# Learned estimates of DFT results for real and hypothetical materials

[ML-DFT (r2SCAN)] LaHfF7 (P21): longitudinal d_max = 5.6 pC/N
[ML-r²SCAN+rVV10] HfNBr (R-3m), at 300 K: Cv-weighted anharmonic phonon linewidth as % of frequency = 0.89
[ML-r²SCAN with HSE06 band edges] O6 Sb2 Zn1 (P4_2/mnm), H interstitial defect, Δμ at the growth limit of lowest defect ΔHf (remark: further charges may be stable): ΔEf(q = +1) with the Fermi energy at the VBM = -1.94 eV
[ML-DFT (r2SCAN)] Au1 F5 Ni1 (P-1), at T = 300 K: median relaxation time of heat-carrying phonons = 5.6 ps
[ML-hybrid DFT (HSE06)] Fe1 O4 Rh2 (Fd-3m): saturation magnetization = 0.007 T
[ML-DFT (r2SCAN)] MgZrRhIn (F-43m): hole density-of-states effective mass = 3.79 m₀
[ML-DFT (r2SCAN)] Ag5 Al2 Ni1 (R-3): width of the photon-energy range with hyperbolic dispersion = 0.000 eV
[ML-DFT (r2SCAN)] Ag1 Ga2 Pt6 (Immm): shear-wave speed cs = 1.77 km s⁻¹
[ML-r²SCAN shifted to the HSE06 gap] C20H12N2O2 (P-1): optical anisotropy Δn (589 nm) = 1.22
[ML-r²SCAN+rVV10 shifted to the HSE06 gap] H14 O9 Se6 (C2/c): n at 589 nm = 1.81
[ML-DFT (r2SCAN)] Ba12 Bi1 O32 V7 (Cm): electron DOS effective mass = 6.0 m₀
[ML-DFT (r2SCAN)] Ag1 Ca1 Ge2 (Cmcm): worst-axis resistivity scaling figure of merit ρ0 × λ = 36.2 ×10⁻¹⁶ Ω m²
[ML-r²SCAN shifted to the HSE06 gap] Ag1 In1 Mo2 O8 (P-3m1): Vd = 29.7
[ML-DFT (r2SCAN)] As3 Ge4 Ir4 P1 (P-3m1): worst-axis resistivity scaling figure of merit ρ0 × λ = 43.4 ×10⁻¹⁶ Ω m²
[ML-DFT (r2SCAN)] B2 C2 Ca1 (Cmce): stabilisation energy of the hole polaron = 30 meV
[ML-hybrid DFT (HSE06)] Ca1 Ge6 H16 N14 O10 (P-1): estimated Eg (direct) = 5.21 eV
[ML-r²SCAN+rVV10] H8 Hf4 O3 S1 (P-3m1): hole density-of-states effective mass = 1.01 m₀
[ML-DFT (r2SCAN)] Ba1 Os13 (Fm-3c): DOS at the Fermi level = 0.81 per eV per atom
[ML-r²SCAN+rVV10] Co1 Ga4 N1 O12 W1 (P4/n): energy of cohesion = 5.18 eV atom⁻¹
[ML-r²SCAN+rVV10] amorphous Sb-Te-S-Se (28 at.% Te, 21 at.% S and 18 at.% Se, balance Sb) (remark: a learned potential made the glass): average bond length = 2.678 Å
[ML-DFT (r2SCAN)] Pd1 Zr2 (I4/mmm): Young modulus = 131 GPa
[ML-r²SCAN+U+rVV10] ZnSn2(BO3)2 (Pmc21): universal anisotropy = 2.61
[ML-r²SCAN+rVV10 shifted to the HSE06 gap] Br6 Mg1 Rb1 Y1 (P-31c): E_onset (direct absorption, α = 1/μm) = 5.66 eV
[ML-DFT (r2SCAN)] Ba1 Ce2 Ni1 S5 (I4/mcm): net magnetic moment μ = 0.156 μB/atom